Neural-network predictions for materials that may not exist (not first-principles results).

Compound	Space group	Case	Functional	Remark	Result
Gd21Zn5Bi7O46	P-3, #147	-	ML-r2SCAN meta-GGA	-	hole mass 5.4 m_e
La10Bi2SbS17	Pmc21	-	ML-r2SCAN meta-GGA	-	plasma frequency 1.26 eV
KO2(010)	Pnnm, #58	from the bulk band edges	ML-r2SCAN meta-GGA	-	ionization potential 4.00 eV
Ti32O9N27(0001)	R-3m, #166	-	ML-r2SCAN meta-GGA	-	work function 5.36 eV
CdZn2BeS4	I-42m, #121	-	ML-r2SCAN+rVV10	without LO-TO splitting	highest zone-center phonon 508 cm-1
Ag3VO(CO3)(O2)2	Cm, #8	-	ML-r2SCAN meta-GGA	-	electronic permittivity 5.33
CuGeTeP3	I-43m	(310) surface	ML-DFT (PBEsol)	-	work function 4.91 eV
Sr2HgZn2(PO4)2(SO3)2	P2_1/c, #14	-	ML-HSE06 hybrid DFT	-	estimated band gap 4.50 eV